Surrogate-model predictions

Calculations on RuO2(100) with a Fe(110) overlayer with ML-r2SCAN+rVV10 (remark: this method has passed no lab check, and failed one on pairs that react) yield an interface separation energy of 3.8 J/m^2.

With ML-r2SCAN+rVV10, we obtain for P312 SrGeTeO6(0001) on R-3 MgPdF6(0001) a work of separation per unit area of 2 J/m^2.

Calculations on P-3m1 La2O3(0001) on P-3m1 TiS2(0001) with ML-r2SCAN+rVV10 yield a work of separation per unit area of 0.6 J/m^2.

Calculations on hcp Os(0001) deposited on zinc-blende ZnTe(110) with ML-r2SCAN+rVV10 (remark: this method failed a lab check: work of separation) yield a work of separation per unit area of 1.8 J/m^2.

With ML-r2SCAN+rVV10, we obtain for cubic Ir(100) deposited on ZrSi2-type HfGe2(001) a work of separation per unit area of 4.6 J/m^2.

Calculations on Fd-3m HfMo2(111) on P6/mmm ScB2(10-11) with ML-r2SCAN+rVV10 yield a work of separation per unit area of 4.5 J/m^2.

Calculations on R3m Sb2TeSe2(0001) on P63/mmc InSe(0001) with ML-r2SCAN+rVV10 yield a work of separation per unit area of 0.3 J/m^2.

With ML-r2SCAN+rVV10, we obtain for Fm-3m LiI(100) on P63mc InN(11-20) a work of separation per unit area of 1.2 J/m^2.

With ML-r2SCAN+rVV10, we obtain for CuAu(101) on Ti-ended PbTiO3(100) (tetragonal perovskite structure) (remark: this method failed a lab check: a work of adhesion's change between two substrates) an interface separation energy of 1 J/m^2.

Calculations on cubic LaPb3(110) deposited on rhombohedral B(11-20) with ML-r2SCAN+rVV10 (remark: this method failed a lab check: work of separation) yield a work of separation per unit area of 2.3 J/m^2.

With ML-r2SCAN+rVV10, we obtain for Fd-3m LaRh2(100) on Pnma NaMgF3(010) (remark: this method failed a lab check: work of separation) a work of separation per unit area of 0.9 J/m^2.

With ML-r2SCAN+rVV10, we obtain for hexagonal Ru7B3(10-10) deposited on orthorhombic Pd3S(111) a work of separation per unit area of 3.7 J/m^2.